ML estimates

crystal, symmetry, method, static relative permittivity
Ba2Ge3O8, P-421m, ML-r2SCANh, 8.8
Sr3Al2HfO8 (strontium aluminum hafnium oxide), Pca21, ML-r2SCAN0, 14.5
KBi(CO3)2, P21, ML-r2SCAN, 11.6
La2NiO4, Cmce, ML-PBEsol+U, 37.6
Y9Ga15GeO38, I-43m, ML-r2SCAN, 13.4
ErCrSO6, P-31c, ML-r2SCAN+U and HSE06, 12.1
tricobalt tetrasulfide, Im-3m, ML-r2SCANh, 14.9
Nd11Nb3O24, P1, ML-r2SCAN, 22.6
Mg4Mn3O3(BO3)3(CO3), P63, ML-r2SCAN+U and HSE06, 8.4
CaAl2Te4, P4/nbm, ML-r2SCAN and r2SCAN+rVV10, 12.5
PbFCl, Pnma, ML-r2SCAN and r2SCAN+rVV10, 47.0
Ba2Sr2Y2O7 (barium strontium yttrium oxide), P21/c, ML-r2SCAN, 22.4
Tl2PdF4 (thallium palladium fluoride), I4/mmm, ML-r2SCAN, 14.3
Y2CO5, Pnma, ML-r2SCAN, 12.5
Lu3Mo2O10, P1, "ML-r2SCAN+U, with HSE06's ε∞", 20.6
Al5P3Te3, P63, ML-r2SCANh, 9.5
CaCuF5 (calcium copper fluoride), C2/c, ML-r2SCAN and HSE06, 6.6
SrCuZn2F8 (strontium copper zinc fluoride), Cmmm, ML-r2SCAN and HSE06, 8.9
ScCrTeO6, P-31c, ML-PBE0, 13.6
BaCaCuO3 (barium calcium copper oxide), C2/m, ML-r2SCAN and HSE06, 13.9
ScSe2 (scandium selenide), C2/m, ML-r2SCAN and r2SCAN+rVV10, 17.4
intermetallic CsSnBi, C2221, ML-r2SCAN and r2SCAN+rVV10, 15.7
tetragonal tantalum oxyphosphate, -, ML-r2SCAN, 11.8
Ti3V5Ge3O24, P43, ML-r2SCAN+U, 18.4